# Properties predicted by machine learning

Task: estimate the ML-r²SCAN result for non-crystalline Fe0.77W0.08Mo0.04B0.11 (remark: a learned potential made the glass; the modulus is about 15% above a fully relaxed glass's).
Answer: elastic modulus 161 GPa

Task: estimate the ML-r²SCAN+U, with HSE06's ε∞ result for Mg8Ag3Ru5O20 (space group P1).
Answer: total (electronic + ionic) dielectric constant 14.0

Task: estimate the ML-r²SCAN+rVV10 result for Mg2Ge2AsP3 (space group P-1) (temperature: 300 K).
Answer: isotopically pure lattice thermal conductivity 13.9 W m⁻¹ K⁻¹

Task: estimate the ML-r²SCAN result for Pr2AlRuO6 (space group P21/c) (remark: without LO-TO splitting).
Answer: highest Γ-point phonon frequency 713 cm^-1

Q: What does ML-HSE give for Y16Sb3Pt2Se3S8 (space group R-3m)?
A: The predicted bandgap is 0.00 eV.

Q: What does ML-HSE06 + spin-orbit coupling give for the In0.1875Ga0.8125As0.1875P0.8125–AlP heterointerface, coherently strained to (001)-oriented In0.5Al0.5As (remark: this method failed a lab check)?
A: The band offset VBM(In0.1875Ga0.8125As0.1875P0.8125) − VBM(AlP) is 0.54 eV.

Q: What does ML-r²SCAN+rVV10 give for an isolated Sc solute atom in antimony (space group R-3m)?
A: The ΔH_sol (elemental solute reference) is -0.68 eV.

Task: estimate the ML-r²SCAN result for the (102) surface of Cu2MgSnS4 (space group I-42m).
Answer: surface energy σ 0.56 J m⁻²

Task: estimate the ML-HSE06 + spin-orbit coupling result for the Ge–Al0.5625Ga0.4375As0.6875Sb0.3125 heterointerface, coherently strained to (110)-oriented GaAs (remark: this method failed a lab check).
Answer: band offset CBM(Al0.5625Ga0.4375As0.6875Sb0.3125) − CBM(Ge) 0.07 eV

Task: estimate the ML-HSE result for the (010) surface of Sr2(C2O4)(HVO3)2·4H2O (space group P-1) (from the bulk band edges).
Answer: ionisation energy 7.81 eV

Task: estimate the ML-r²SCAN+rVV10 result for amorphous 86SiO₂–14ZnO (mol%) (remark: a learned potential made the glass).
Answer: density ρ 2.48 g/cm3

Q: What does ML-r²SCAN with hybrid band edges give for amorphous Mg0.6Hf0.4O1.4 on 4H-SiC (remark: a learned potential made the glass; this method failed a lab check)?
A: The electron tunneling barrier is 0.53 eV.

Q: What does ML-r²SCAN on a learned potential's paths give for Ba_i migration in barium zirconate (space group Pm-3m) (ion charge: 2, path: the easiest)?
A: The migration energy is 0.79 eV.

Task: estimate the ML-r²SCAN result for SrCu4Au8 (space group I4/mmm).
Answer: plasma energy ħω_p 5.37 eV

Q: What does ML-r²SCAN+rVV10 with HSE06 band edges give for the interface between Cu(111) and MoO3(100) (molybdite structure)?
A: The Schottky barrier height for electrons is 0.36 eV.

Task: estimate the ML-r²SCAN with HSE06 band edges result for F on O's site in TlTaO4 (space group P2/c) (remark: further charges may be stable).
Answer: trap level Et − Ev (1+/0) 3.27 eV